Machine-learning estimates, not calculations

With ML-estimated HSE06, we obtain for Be on the Si sublattice adjacent to In on the Si sublattice in 3C-SiC (remark: shallow levels aren't counted) a thermodynamic charge transition level (-2/-3) from the valence band of 1.91 eV.
Calculations on P on Zr's site next to interstitial F in Hf0.5Zr0.5O2 in hafnia's polar orthorhombic form, with Hf and Zr in alternate (001) planes with ML-predicted HSE06 yield a Fermi-level-dependent binding energy at mid-gap of 0.82 eV.
With ML-predicted HSE06, we obtain for Zr in place of one B atom beside C substituting for N in bulk hexagonal BN (remark: shallow levels aren't counted) a +1/0 thermodynamic level (from VBM) of 0.8 eV.
With ML-estimated HSE06, we obtain for the nearest-neighbour pair of Al at a site normally held by Ga and W occupying one Ga site in monoclinic Ga2O3 a complex binding energy for total charge +2 of -0.05 eV.
Calculations on a vanadium interstitial paired with a niobium substitutional on zirconium in monoclinic zirconia (P2_1/c, No. 14) with estimated HSE06 (remark: shallow levels aren't counted) yield a (0/-) CTL below the CBM of 0.73 eV.
Calculations on a complex of a single Mn interstitial and an interstitial Si atom at nearest-neighbour separation in silicon with ML-estimated HSE06 yield a charge-conserving binding energy for Mn_i(+1) + Si_i(0) → Mn_i–Si_i(+1) of 2.3 eV.
With estimated HSE06, we obtain for Ta on the Hf sublattice with Nb substituting for Hf as its nearest neighbour in monoclinic HfO2 (remark: shallow levels aren't counted) a position of the 0/-1 level above the VBM of 4.75 eV.